# Predictions of a model fitted to DFT for possibly hypothetical materials

With ML-r²SCAN and r²SCAN+rVV10, we obtain for PuO(AsO4) [C2/c, #15] a static εr of 10.0.
Calculations on TaON [P21/c] with ML-HSE06 hybrid DFT yield a static εr of 23.9.
With ML-r²SCAN and r²SCAN+rVV10, we obtain for P2TeS8 [C2/m, #12] a static εr of 14.3.
Calculations on BiNbO4 [P21, #4] with ML-r²SCAN+U, with HSE06's ε∞ yield a static εr of 53.6.
With ML-r²SCAN and r²SCAN+rVV10, we obtain for Pb(PF6)F [Pa-3] a static εr of 14.7.
With ML-r²SCAN and HSE06, we obtain for BaLa2MnS5 [I4/mcm, #140] a static εr of 20.4.
With ML-r²SCAN+U and HSE06, we obtain for ordered Al0.6Ga0.4VPbO4 [Pnma, #62] a static εr of 22.7.
Calculations on PbTi2N4 [P21/c] with ML-r2SCAN meta-GGA yield a static εr of 67.
With ML-r2SCAN meta-GGA, we obtain for TlH2PO3 [Pna21] a static εr of 9.1.
Calculations on Sr2Ti3O8 [P31c, #159] with ML-r²SCANh yield a static εr of 43.4.
Calculations on SrMgSiS4 [Pnn2] with ML-r²SCAN+rVV10 yield a static εr of 9.9.
With ML-r2SCAN meta-GGA, we obtain for MnTiO4 [P4/m, #83] a static εr of 23.1.
With ML-r2SCAN meta-GGA, we obtain for LiWAsO6 [P42nm] a static εr of 22.6.
Calculations on Y2BF9 [P321] with ML-r2SCAN meta-GGA yield a static εr of 6.23.
With ML-r2SCAN meta-GGA, we obtain for Li4Al3Zr3O12Cl [P-43n] a static εr of 7.6.
Calculations on TiV3As3Ru2O18 [F222] with ML-r²SCAN+U and HSE06 yield a static εr of 14.0.
Calculations on Li2HgCl4 [Fd-3m] with ML-r2SCAN meta-GGA yield a static εr of 11.8.
Calculations on Cu(NO3)2 [P21/c] with ML-r²SCAN and r²SCAN+rVV10 yield a static εr of 5.26.
Calculations on LaGaO3 [Pnma, #62] with ML-r2SCAN meta-GGA yield a static εr of 26.3.
Calculations on Cl2O5 [P21/c, #14] with ML-r2SCAN meta-GGA yield a static εr of 7.0.
Calculations on Li2MnGe2O7 [P21/c, #14] with ML-r²SCAN+U and HSE06 yield a static εr of 9.6.
Calculations on BaMgF4 [Cmc21, #36] with ML-r²SCAN and HSE06 yield a static εr of 10.4.
With ML-r2SCAN meta-GGA, we obtain for Sm3GaS6 [Pnnm, #58] a static εr of 18.8.
With ML-r2SCAN meta-GGA, we obtain for MgH2SeSO8 [P4/mbm, #127] a static εr of 5.67.
Calculations on SrHI [P4/nmm, #129] with ML-r²SCAN and r²SCAN+rVV10 yield a static εr of 8.3.
Calculations on MgV2Te2O10 [P-1, #2] with ML-r²SCAN+U and HSE06 yield a static εr of 22.3.
With ML-r²SCAN+rVV10 and PBEsol+U, we obtain for Rb2PuCl5 [Pnma, #62] a static εr of 7.3.
Calculations on OsSe2 [Pnnm, #58] with ML-r2SCAN meta-GGA yield a static εr of 20.9.
With ML-r2SCAN meta-GGA, we obtain for GeSi2Se6 [Fdd2] a static εr of 7.9.
Calculations on HfCeSi2O8 [I-4m2, #119] with ML-r2SCAN meta-GGA yield a static εr of 16.2.
Calculations on HfScMo4O11 [P-42m, #111] with ML-r²SCAN+U and HSE06 yield a static εr of 26.3.
With ML-HSE06 hybrid DFT, we obtain for Zn3TeO6 [P21/c, #14] a static εr of 18.4.